Surrogate-model predictions

- Ba2Nb5O9(001) grown on RuAl(110): estimated r²SCAN+rVV10 work of separation W_sep 2.2 J/m²
- ZrTe(10-11) grown on tetragonal ZrO2(001): estimated r²SCAN+rVV10 (remark: this method failed a lab check: work of separation) work of separation W_sep 1.5 J/m²
- Pt2Si(100) grown on monoclinic Ga2O3(100): estimated r²SCAN+rVV10 (remark: this method failed a lab check: work of separation) work of separation W_sep 0.7 J/m²
- FePd(101) grown on NaLuS2(0001): estimated r²SCAN+rVV10 (remark: this method failed a lab check: work of separation) work of separation W_sep 0.6 J/m²
- RbN3(001) grown on LiAlGe(110): estimated r²SCAN+rVV10 work of separation W_sep 0.8 J/m²
- FeNi(101) grown on SrAu2O4(110): estimated r²SCAN+rVV10 (remark: this method failed a lab check: work of separation) work of separation W_sep 3.9 J/m²
- AlP(111)A grown on Sb2Te3(0001): estimated r²SCAN+rVV10 work of separation W_sep 0.3 J/m²
- InTe(111) grown on Mo2N(100): estimated r²SCAN+rVV10 work of separation W_sep 1.7 J/m²